A fitted model's guesses for materials that may not exist (not calculations).

[ML-r2SCAN] non-crystalline Zr0.42Ta0.2Si0.2Hf0.18O2.1 (remark: a learned potential made the glass): static relative permittivity = 16.2
[ML-BEEF-vdW, on RPBE's structures] Y9IrRhAu3 (space group P1, no. 1), (013) surface plane: adsorption energy ΔE_H calculated with the BEEF-vdW functional = -0.91 eV
[ML-r2SCAN+rVV10 with HSE06 band edges] P4/nmm LaCuOSe(101) on Fm-3m NaI(110): barrier height for holes going from the film to the substrate = 1.90 eV
[ML-RPBE] Ca2Y2O5 (space group Cmcm, no. 63), (201) surface plane: ΔE_S (RPBE) = -0.05 eV
[ML-r2SCAN] SrPt4P6 (space group C2/c, no. 15), neutral Sr vacancy defect (Vac_Sr), Sr-rich growth conditions: defect formation energy = 4.36 eV
[ML-r2SCAN+rVV10] amorphous Mo34Hf30Zr25Ti11 oxide (remark: a learned potential made the glass): ρ = 6.21 g/cm3
[ML-r2SCAN] Sr3Nb on HfSiO4 (remark: a learned potential made the glass): work per unit area to separate the interface without relaxation = 2.68 J/m^2
[ML-r2SCAN+rVV10] Fm-3m VN(100) on Fd-3m Lu2Ti2O7(110) (remark: this method failed a lab check): work of separation = 1.07 J/m^2
[ML-r2SCAN] Ra3Sr3Cr4Te12 (space group P63mc, no. 186): estimated electronic band gap = 0.21 eV
[ML-r2SCAN] YBO3 (space group C2/c, no. 15) (remark: without LO-TO splitting): highest optical phonon frequency at Γ = 1170 cm⁻¹
[ML-r2SCAN] YZr2Rh3 (space group P4/mmm, no. 123): incompressibility = 143 GPa
[ML-r2SCAN+rVV10] Na(110)–Sc2Si2O7(110) (thortveitite structure) interface (remark: this method failed a lab check): work of separation = 0.52 J/m^2
[ML-r2SCAN] CaTa2Cl11 (space group P-43n, no. 218): formation enthalpy = -1.84 eV atom⁻¹
[ML-r2SCAN] MgNi3SnPd5 (space group P1, no. 1) (remark: without LO-TO splitting): highest optical phonon frequency at Γ = 252 cm⁻¹
[ML-r2SCAN+rVV10] Ra3Ca21P16 (space group Ia-3, no. 206): estimated electronic band gap = 1.66 eV
[an ML model of the study of adsorption in HSE06 (starting from r2SCAN+rVV10's structures)] Ta6Nb9Fe7Ir6 (space group P-6, no. 174), (10-10) surface plane: HSE06 adsorption energy of S = -3.35 eV